Machine-learning estimates, not calculations

[ML-r²SCAN+rVV10] Cr2AlC(0001) (P6_3/mmc) on a TaSi2(0001) (P6_422) substrate: work of separation per unit area = 5.67 J m⁻²